Estimates, from a fitted model

Columns: ML-estimated characteristic Debye temperature [kelvins]; ML-estimated Young's modulus [GPa]; ML-estimated average volume per atom [Å³]
Sr₂P₂Mn₃O₂, 310 119 16.73
SbAsSe, 220 55 25.4
Cs₁₁Si₁₄C₁₀, 210 35.4 26.4
manganese iron rhodium silicide Mn₂.₄₄₇₂Fe₀.₂₁₂₈Rh₅Si₂ [P4/mbm, no. 127], 360 212 13.44
Ti-Ni-Sn compound Ti₁.₇₉Ni₂Sn₁.₂₁, 360 166 15.19
Li₀.₀₄Rb₁.₉₆SeO₄ [Pnma, no. 62], 230 29.1 19.00
Eu-W compound Eu₂W, 150 43.5 30.8
YPPt, 290 148 18.64
Li-Al-Co compound LiAl₂Co, 540 159 12.84
manganese tin telluride Mn₃Sn₂Te₆, 150 39.0 28.6
Ag₈SiO₆, 190 44.3 14.69
Be2Ge0.08Si0.92O4, 910 256 8.87
cesium lanthanum zirconium oxide Cs₂La₆Zr₇O₂₄, 450 181 15.19
GeB₂Mo₅, 480 361 12.71
barium hydride BaH, 190 33.4 26.1
Sc-Nb-Ta compound ScNbTa, 210 90 20.0
magnesium zinc tungsten oxide Mg₀.₃₃Zn₀.₆₇WO₄, 390 151 11.14
Pd0.672Te0.168Fe0.06Os0.1, 210 110 15.78
LaSr₀.₃Ba₀.₇NiO₄, 360 148 13.74
ZrGe₀.₈As₀.₆Se₀.₅, 370 170 19.04
samarium iridium phosphide SmIrP, 270 148 18.80
Fe-Sn compound Fe₅Sn₃, 300 117 15.78
cesium copper sulfide CsCu₂S₂, 210 43.5 21.9
Dy10Ru0.2Co0.8Al3, 220 74 26.4
barium palladium phosphide BaPd₂P₂, 260 99 20.1
ytterbium platinum phosphide YbPtP₃, 300 138 17.62
Cr4Ir2O, 410 277 12.42
Er-Pd-Ga compound ErPd₂Ga, 220 96 17.54
Pd-Mn compound Pd₀.₂₅Mn₀.₇₅, 350 152 14.43
Nd4Ru2Sn0.735In0.245Co4, 210 78 19.67
TeS₂₀Mo₄, 200 24.7 23.7
Hf-Ti-Ga compound Hf₀.₂Ti₀.₈Ga₂ [I4₁/amd, no. 141], 410 182 16.08